## NaYCoWO$_6$ in P2$_1$
ML-r2SCAN+U results
m$_e$*: 9 mₑ

## AlGaSb$_2$(001)/HfGe$_2$ interface
ML-r2SCAN meta-GGA results
interfacial energy γ: 0.5 J/m²

## Al$_x$Ga$_{1-x}$P (x = 0.8125)/AlAs$_{1-x}$P$_x$ (x = 0.0625) interface on GaAs$_{0.5625}$P$_{0.4375}$(001)
ML-HSE06+SOC results
remark: this method failed a lab check
band offset CBM(second layer) − CBM(first layer): 0.2 eV

## melt-quenched amorphous Nb$_2$O$_5$–Al$_2$O$_3$ (80 mol% Nb$_2$O$_5$, 20 mol% Al$_2$O$_3$)
ML-r2SCAN with HSE06's shift results
remark: a learned potential made the glass; this method failed a lab check
estimated Tauc bandgap E$_g$: 4.2 eV